Q: What does ML-G0W0 with spin-orbit coupling give for Mg₂BeTeSe₂ (space group P3m1)?
A: The predicted energy band gap is 3.39 eV.

Q: What does ML-hybrid DFT (HSE06) give for InAl₂AsSe₃ (space group Pmm2)?
A: The predicted energy band gap is 1.75 eV.

Q: What does ML-hybrid DFT (HSE06) give for UICl₃ (space group C2/m)?
A: The predicted energy band gap is 2.52 eV.

Q: What does ML-hybrid DFT (HSE06) give for C₁₄H₂₆N₄ (space group P1̄)?
A: The predicted energy band gap is 4.25 eV.

Task: estimate the ML-hybrid DFT (HSE06) result for Rb₃YZnNF₇ (space group P1̄).
Answer: predicted energy band gap 3.83 eV

Q: What does ML-hybrid DFT (HSE06) give for BaAc₃Co₃NiC₈ (space group P4₁)?
A: The predicted energy band gap is 0.91 eV.

Task: estimate the ML-DD-r2SCANH with spin-orbit coupling result for wurtzite-stannite Cu₂MgSiS₄.
Answer: predicted energy band gap 3.42 eV

Task: estimate the ML-hybrid DFT (HSE06) result for intermetallic Ag₇Zn₃ (space group C2/m).
Answer: predicted energy band gap 0.00 eV

Q: What does ML-DD-RSH-CAM give for C₁₅H₉N (space group Fdd2)?
A: The predicted energy band gap is 4.21 eV.

Q: What does ML-hybrid DFT (HSE06) give for Fe₄Te₃PdPt₇ (space group P3m1)?
A: The predicted energy band gap is 0.00 eV.

Task: estimate the ML-HSE06 with spin-orbit coupling result for GeSb₂Se₆ (space group C2/c).
Answer: predicted energy band gap 1.33 eV

Task: estimate the ML-G0W0 with spin-orbit coupling result for Sn₅Zr₃Ti₂O₁₅ (tin zirconium titanium oxide) (space group Cm).
Answer: predicted energy band gap 3.35 eV

Q: What does ML-hybrid DFT (HSE06) give for Si₄C₄O (space group P3̄m1)?
A: The predicted energy band gap is 2.63 eV.

Task: estimate the ML-hybrid DFT (HSE06) result for Cs₂GeO₂(OH)₂ (space group P1̄).
Answer: predicted energy band gap 5.39 eV

Q: What does ML-GW (G₀W₀@r2SCAN) give for Ca₂AlNbO₆ (calcium aluminum niobium oxide) (space group P2₁/c)?
A: The predicted energy band gap is 5.77 eV.

Task: estimate the ML-hybrid DFT (HSE06) result for Rb₁₁La₆Ag₃P₄Se₃₀ (space group Imm2).
Answer: predicted energy band gap 1.85 eV

Task: estimate the ML-hybrid DFT (HSE06) result for K₂La₂US₆ (potassium lanthanum uranium sulfide) (space group C2/m).
Answer: predicted energy band gap 2.77 eV

Task: estimate the ML-hybrid DFT (HSE06) result for Cs₂SrPuO₆ (cesium strontium plutonium oxide) (space group Fm3̄m).
Answer: predicted energy band gap 2.39 eV

Q: What does ML-hybrid DFT (HSE06) give for CaAc₃Mn₄O₁₂ (calcium actinium manganese oxide) (space group Amm2)?
A: The predicted energy band gap is 0.00 eV.

Q: What does ML-hybrid DFT (HSE06) give for PrZr₃Cd₃O₆ (praseodymium zirconium cadmium oxide) (space group Pm) (remark: 4f levels left out)?
A: The predicted energy band gap is 0.00 eV.

Q: What does ML-hybrid DFT (HSE06) give for ScCr₂O₆ (scandium chromium oxide) (space group P2₁/c)?
A: The predicted energy band gap is 0.93 eV.

Q: What does ML-GW (G₀W₀@HSE06) give for NaGe30MoTe8Se24 (space group R3m)?
A: The predicted energy band gap is 0.66 eV.

Task: estimate the ML-hybrid DFT (HSE06) result for RbLiCdO2 (space group C2/m).
Answer: predicted energy band gap 2.69 eV

Q: What does ML-hybrid DFT (HSE06) give for Ga₂(TeO₃)₃·3H₂O (space group R3c)?
A: The predicted energy band gap is 5.45 eV.

Q: What does ML-hybrid DFT (HSE06) give for BaMnRhS₃ (barium manganese rhodium sulfide) (space group Cmcm)?
A: The predicted energy band gap is 0.00 eV.

Q: What does ML-DD-r2SCANH with spin-orbit coupling give for YAg₂BiS₄ (yttrium silver bismuth sulfide) (space group P2/m)?
A: The predicted energy band gap is 1.23 eV.

Q: What does ML-HSEsol give for MgGa₃AgSb₆Te₉ (space group P1̄)?
A: The predicted energy band gap is 0.74 eV.

Q: What does ML-hybrid DFT (HSE06) give for AgScNi₂Te₄ (silver scandium nickel telluride) (space group P3m1)?
A: The predicted energy band gap is 0.00 eV.

Q: What does ML-hybrid DFT (HSE06) give for CdMoSi₂N₄Cl₂ (space group Pc)?
A: The predicted energy band gap is 1.73 eV.

Q: What does ML-GW (G₀W₀@HSE06) give for BeZnGe2As4 (space group I-42m)?
A: The predicted energy band gap is 0.52 eV.

Task: estimate the ML-hybrid DFT (HSE06) result for Pb₂RuO₆ (lead ruthenium oxide) (space group P4₂/mnm).
Answer: predicted energy band gap 0.37 eV

Task: estimate the ML-hybrid DFT (HSE06) result for CoRuFe (space group Cmcm).
Answer: predicted energy band gap 0.00 eV